Machine-learning estimates, not calculations

- Pm-3m NdHg(100)/Pm-3m LaZn(111) junction: ML-estimated r2SCAN+rVV10 interface separation energy 2.1 J m⁻²
- P63/mmc Ru2B3(10-12)/P-3m1 TiS2(0001) junction: ML-estimated r2SCAN+rVV10 (remark: this method failed a lab check: work of separation) interface separation energy 1.4 J m⁻²
- Al(111)/Ta-terminated aluminium diboride-structured TaB2(0001) interface: ML-estimated r2SCAN+rVV10 (remark: this method has passed no lab check, and failed one on pairs that react) work of interfacial separation per unit area 4.1 J m⁻²
- R-3m AgScO2(0001) on Pnma SrZnO2(100): ML-estimated r2SCAN+rVV10 interface separation energy 2 J m⁻²
- P21/m TaSe3(10-2)/I41/amd WB(001) junction: ML-estimated r2SCAN+rVV10 interface separation energy 1.2 J m⁻²
- Im-3m K(100) on I-42m Ag2ZnSnS4(001): ML-estimated r2SCAN+rVV10 (remark: this method failed a lab check: work of separation) interface separation energy 0.8 J m⁻²
- Fddd RuAl2(111) on C2/c Nb2O5(100): ML-estimated r2SCAN+rVV10 interface separation energy 2 J m⁻²
- Fd-3m MgCu2(100)/P4/mmm PdHg(111) junction: ML-estimated r2SCAN+rVV10 interface separation energy 2.7 J m⁻²
- Fm-3m HgPo(110)/Pnma MoGe2(001) junction: ML-estimated r2SCAN+rVV10 interface separation energy 2.1 J m⁻²
- P42/mnm CoGa3(001)/Fm-3m RbF(100) junction: ML-estimated r2SCAN+rVV10 (remark: this method failed a lab check: work of separation) interface separation energy 0.5 J m⁻²
- Cmcm Pd3Te2(010)/I4/mmm La2BiO2(103) junction: ML-estimated r2SCAN+rVV10 interface separation energy 1.3 J m⁻²
- P63/mmc V2AlC(0001)/Fm-3m GeTe(111) junction: ML-estimated r2SCAN+rVV10 (remark: this method failed a lab check: work of separation) interface separation energy 3 J m⁻²